# Machine-learning estimates for real and hypothetical materials (not first-principles results)

triclinic ZnCa2Si3O9 [P-1], lithium substitutional on zinc, under the most favorable growth conditions for the defect by ML-r2SCAN with HSE06 band edges (remark: further charges may be stable) → midgap formation energy 0.14 eV
tetragonal ordered Mg0.5Hg0.5Se [P-4m2], fluorine substitutional on selenium, under the most favorable growth conditions for the defect by ML-r2SCAN+rVV10 with HSE06 band edges (remark: further charges may be stable) → midgap formation energy 1.13 eV
4M-YSeF, nitrogen substitutional on selenium, under the most favorable growth conditions for the defect by ML-r2SCAN with HSE06 band edges (remark: further charges may be stable) → midgap formation energy 1.51 eV
trigonal InSiTe3 [P-31m], nitrogen substitutional on tellurium, under the most favorable growth conditions for the defect by ML-r2SCAN+rVV10 with HSE06 band edges (remark: further charges may be stable) → midgap formation energy 3.49 eV